ML-r2SCAN gives Fe37Ti36Cu27 metallic glass (remark: a learned potential made the glass; the modulus is about 15% above a fully relaxed glass's) a Young's modulus of elasticity of 107 GPa.
ML-r2SCAN+rVV10 predicts that amorphous Lu43Si31Zr26 oxide (remark: a learned potential made the glass) has a Young's modulus of elasticity of 106 GPa.
ML-r2SCAN+rVV10 gives a-Al2O3–Ta2O5 (68 mol% Al2O3, 32 mol% Ta2O5) (remark: a learned potential made the glass) a Young's modulus of elasticity of 131 GPa.
ML-r2SCAN+rVV10 gives a-Y2O3–Ga2O3–SrO (58.2 mol% Y2O3, 23.6 mol% Ga2O3, 18.2 mol% SrO) (remark: a learned potential made the glass) a Young's modulus of elasticity of 102 GPa.
ML-r2SCAN+rVV10 predicts that a-C26Si74 (1.911 g/cm3) (remark: a learned potential made the glass) has a Young's modulus of elasticity of 85 GPa.
ML-r2SCAN+rVV10 predicts that a-MgO–B2O3–TiO2–HfO2 (46.4 mol% MgO, 19 mol% B2O3, 23.8 mol% TiO2, 10.7 mol% HfO2) (remark: a learned potential made the glass) has a Young's modulus of elasticity of 105 GPa.
ML-r2SCAN+rVV10 gives amorphous In42Al30Zn28 oxide (remark: a learned potential made the glass) a Young's modulus of elasticity of 110 GPa.
ML-r2SCAN predicts that Co74B20Ge6 metallic glass (remark: a learned potential made the glass; the modulus is about 15% above a fully relaxed glass's) has a Young's modulus of elasticity of 171 GPa.
ML-r2SCAN+rVV10 predicts that a-Se71As23In6 (remark: a learned potential made the glass) has a Young's modulus of elasticity of 15.8 GPa.
ML-r2SCAN+rVV10 predicts that a-Te39Sb23Se22Ge16 (remark: a learned potential made the glass) has a Young's modulus of elasticity of 20.2 GPa.
ML-r2SCAN+rVV10 predicts that a-Se39Te33Sn28 (remark: a learned potential made the glass) has a Young's modulus of elasticity of 21.8 GPa.
ML-r2SCAN+rVV10 predicts that a-Sn52H24N24 (2.516 g/cm3) (remark: a learned potential made the glass) has a Young's modulus of elasticity of 88 GPa.
ML-r2SCAN+rVV10 gives amorphous Ti58Al42 oxide (remark: a learned potential made the glass) a Young's modulus of elasticity of 140 GPa.
ML-r2SCAN+rVV10 gives amorphous Mo57Pb30La13 oxide (remark: a learned potential made the glass) a Young's modulus of elasticity of 38.8 GPa.
ML-r2SCAN+rVV10 gives a-ZrO2–Al2O3–P2O5 (82.4 mol% ZrO2, 14.7 mol% Al2O3, 2.9 mol% P2O5) (remark: a learned potential made the glass) a Young's modulus of elasticity of 136 GPa.
ML-r2SCAN+rVV10 predicts that a-Te53As37Se10 (remark: a learned potential made the glass) has a Young's modulus of elasticity of 18.6 GPa.
ML-r2SCAN+rVV10 predicts that a-H30Ta70 (2.897 g/cm3) (remark: a learned potential made the glass) has a Young's modulus of elasticity of 271 GPa.
ML-r2SCAN+rVV10 predicts that amorphous Sb52Al48 (remark: a learned potential made the glass) has a Young's modulus of elasticity of 54 GPa.
ML-r2SCAN+rVV10 gives a-Ge60S22Sb13B5 (remark: a learned potential made the glass) a Young's modulus of elasticity of 58 GPa.
ML-r2SCAN+rVV10 gives a-H32N38Si30 (1.707 g/cm3) (remark: a learned potential made the glass) a Young's modulus of elasticity of 56 GPa.
ML-r2SCAN+rVV10 gives a-GeO2-Al2O3 (molar ratio 87.6:12.4) (remark: a learned potential made the glass) a Young's modulus of elasticity of 55 GPa.
ML-r2SCAN+rVV10 gives a-ZnO–Al2O3–WO3 (76.9 mol% ZnO, 9.9 mol% Al2O3, 13.2 mol% WO3) (remark: a learned potential made the glass) a Young's modulus of elasticity of 87 GPa.
ML-r2SCAN gives Cu82Ta8B6Hf4 metallic glass (remark: a learned potential made the glass; the modulus is about 15% above a fully relaxed glass's) a Young's modulus of elasticity of 99 GPa.
ML-r2SCAN+rVV10 gives a-C46Si25N24O5 (3.035 g/cm3) (remark: a learned potential made the glass) a Young's modulus of elasticity of 307 GPa.